Estimates from a network trained on simulations (not calculations).

[ML-r2SCAN+U] Ca2MgCoSi4O12 (C2, monoclinic): average electron effective mass = 29 m0
[ML-r2SCAN+rVV10] LaMg3N3 (Pc, monoclinic): average electron effective mass = 0.71 m0
[ML-r2SCAN+U+rVV10] V3SI3Br4 (Cm, monoclinic): average electron effective mass = 6.6 m0
[ML-r2SCAN+U] CaTl4Ni6MoF21 (P-1, triclinic): average electron effective mass = 8.0 m0
[ML-DFT (r2SCAN)] PbLa2ZnS5 (I4/mcm): average electron effective mass = 0.69 m0
[ML-DFT (r2SCAN)] Sr4MgY2O6Se2 (P-4m2, tetragonal): average electron effective mass = 0.48 m0
[ML-r2SCAN+rVV10] C15H12N2O4P (P-1, triclinic): average electron effective mass = 7.6 m0
[ML-r2SCAN+U] TlMgSbF6 (P21): average electron effective mass = 1.27 m0
[ML-DFT (r2SCAN)] Ra5(BO3)3(CN) (C222_1, orthorhombic): average electron effective mass = 3.6 m0
[ML-r2SCAN+rVV10] C10H7ClTb2O2 (P-1): average electron effective mass = 4.7 m0
[ML-r2SCAN+U] InCo2F6 (C2, monoclinic): average electron effective mass = 0.72 m0
[ML-r2SCAN+rVV10] K15Na5Cl8O6 (P6_3, hexagonal): average electron effective mass = 0.50 m0
[ML-DFT (r2SCAN)] SrGaAlSiO6 (P2_1/c, monoclinic): average electron effective mass = 0.45 m0
[ML-r2SCAN+rVV10] C30H30Dy2N2O16 (P-1, triclinic): average electron effective mass = 11.4 m0
[ML-DFT (r2SCAN)] SrY2F8 (C2/m, monoclinic): average electron effective mass = 1.11 m0
[ML-DFT (r2SCAN)] NaPuF5 (P-1): average electron effective mass = 18.2 m0
[ML-DFT (r2SCAN)] Cs2RbInF6 (Fm-3m, cubic): average electron effective mass = 0.51 m0
[ML-HSE06 with spin-orbit coupling where it matters] Al8Ga4SiO20 (C2/m, monoclinic): average electron effective mass = 0.41 m0
[ML-DFT (r2SCAN)] Mg2InCr3S8 (R-3m, rhombohedral): average electron effective mass = 1.13 m0
[ML-DFT (r2SCAN)] Sr2GaTiS5 (Cmc21): average electron effective mass = 3.7 m0
[ML-r2SCAN+U] SnMn(PO4)2 (R-3m, rhombohedral): average electron effective mass = 0.52 m0
[ML-r2SCAN+U+rVV10] K2NiCl6 (Immm): average electron effective mass = 1.03 m0
[ML-DFT (r2SCAN)] UZnF5 (C2/c, monoclinic): average electron effective mass = 0.71 m0
[ML-r2SCAN+U] Ba5Y3O12F (P63/m): average electron effective mass = 1.51 m0
[ML-DFT (r2SCAN)] Ba2PrRuO6 (Fm-3m, cubic): average electron effective mass = 0.78 m0
[ML-r2SCAN+rVV10] C20H24N6NiO4 (P-1, triclinic): average electron effective mass = 9.0 m0
[ML-r2SCAN+rVV10] Sr3BaSi2 (P-62m, hexagonal): average electron effective mass = 0.252 m0
[ML-r2SCAN+U+rVV10] Ag(C4O4)F·2H2O (P2_1/c, monoclinic): average electron effective mass = 4.3 m0
[ML-DFT (r2SCAN)] PdMgF6 (R-3, rhombohedral): average electron effective mass = 7.1 m0
[ML-DFT (r2SCAN)] Li2Se (Fm-3m, cubic): average electron effective mass = 0.38 m0
[ML-r2SCAN+rVV10] C6H4CoN4O2 (P2_12_12_1, orthorhombic): average electron effective mass = 16.1 m0
[ML-DFT (r2SCAN)] AgBi2VO6 (Pmna): average electron effective mass = 1.64 m0